Machine-learning estimates for possibly hypothetical materials.

| Compound | Space group | System | Method | Remark | Result |
|---|---|---|---|---|---|
| tetragonal bismuth orthophosphate (BiPO4) | I4_1/a | - | ML-DFT (r2SCAN) | - | directionally averaged lattice thermal conductivity κ_l at room temperature for a monoisotopic composition (Peierls–Boltzmann equation, r2SCAN) 2.46 W/(m·K) |
| AuCu in contact with a-HfO2, with 4.5 O/nm² at the interface | - | - | ML-DFT (r2SCAN) | a learned potential made the glass | W_sep (unrelaxed) 2.76 J/m^2 |
| a-Se-Sb (26 at.% Sb, balance Se) | - | - | ML-r2SCAN+D3 | a learned potential made the glass | formation energy -0.06 eV/atom |
| cubic NH4BSbO4F | P2_13 | - | ML-hybrid DFT (HSE06) | - | estimated energy gap 5.31 eV |
| In0.5Ga0.5As0.8125P0.1875/Ga0.875Al0.125Sb interface, coherently strained to (001)-oriented InP | - | - | ML-HSE06 with spin–orbit coupling | this method failed a lab check | barrier height for holes going from In0.5Ga0.5As0.8125P0.1875 to Al0.125Ga0.875Sb -0.82 eV |
| In0.1875Al0.0625Ga0.75As/In0.25Al0.75As0.625Sb0.375 interface, coherently strained to (001)-oriented GaSb | - | - | ML-HSE06 with spin–orbit coupling | this method failed a lab check | barrier height for electrons going from In0.1875Al0.0625Ga0.75As to In0.25Al0.75As0.625Sb0.375 0.89 eV |
| Al0.5625Ga0.4375Sb/MgSe on InP(001) | - | - | ML-HSE06 with spin–orbit coupling | this method failed a lab check | barrier height for holes going from Al0.5625Ga0.4375Sb to MgSe 2.54 eV |
| rhombohedral VFe4AlSi2 | R-3m | - | ML-DFT (r2SCAN) | - | effective mass (holes) 0.76 m0 |
| RhTe2 in contact with Si (100), with Bi segregation | - | - | ML-DFT (r2SCAN) | - | interfacial energy σ 0.69 J/m^2 |
| orthorhombic W2B5 | Cmm2 | - | ML-DFT (r2SCAN) | - | shear elastic modulus 246 GPa |
| rhombohedral YMnCo2NiB10 | R3 | (10-14)-oriented surface | ML-BEEF-vdW, on RPBE's structures | - | H adsorption energy (BEEF-vdW) -0.62 eV |
| Zr2Si on AlGaN2(000-1) | - | - | ML-r2SCAN with HSE06 band edges | this method failed a lab check | φ_Bn 1.62 eV |
| face-centered cubic palladium | - | dilute Ba dopant | ML-DFT (r2SCAN) | - | enthalpy of solution from the pure element 0.56 eV |
| Ba2Ru2As2N | C2/m | - | ML-DFT (r2SCAN) | - | heat of formation -0.81 eV/atom |
| Nb3Ir in contact with GaAs (100) | - | - | ML-DFT (r2SCAN) | - | interfacial energy σ 0.92 J/m^2 |
| β-In0.25Al0.75GaO3/β-Al1.25In0.5Ga0.25O3 interface, coherently strained to (010)-oriented β-Al0.75In0.5Ga0.75O3 | - | - | an ML model of a dielectric-dependent hybrid with spin–orbit coupling | this method failed a lab check | barrier height for holes going from β-Al0.75In0.25GaO3 to β-Al1.25In0.5Ga0.25O3 0.19 eV |
| a-SiMgON (24.1 at.% Si, 16.7 at.% Mg, 48 at.% O and 11.3 at.% N) | - | - | ML-DFT (r2SCAN) | a learned potential made the glass | estimated band gap (tail states included) 3.52 eV |
| a-Se-S-Ga-As (13 at.% S, 11 at.% Ga and 10 at.% As, balance Se) | - | - | an ML model of a learned potential | - | specific mass 4.02 g/cm^3 |
| monoclinic Sr2LuAsO6 | P2_1/c | - | ML-DFT (r2SCAN) | - | electron effective mass 0.49 m0 |
| γ-Ca2GeO4 (100) grown on B1 HoAs (100) | - | - | ML-r2SCAN+rVV10 | this method failed a lab check | work of separation W_sep 0.85 J/m^2 |
| a-P-Zn-Zr-O (cation ratio P:Zn:Zr = 78:13:9) | - | - | ML-DFT (r2SCAN) | a learned potential made the glass | static dielectric constant 6.12 |
| amorphous Si79Co21 oxide | - | - | ML-r2SCAN+rVV10 | a learned potential made the glass | E-modulus 64 GPa |
| SrVO3 in contact with SiGe (100) | - | - | ML-r2SCAN with HSE06 band edges | this method failed a lab check | φ_Bn 0.67 eV |
| InGa3Co10As4 | P-3m1 | - | ML-DFT (r2SCAN) | - | bulk modulus B_0 130 GPa |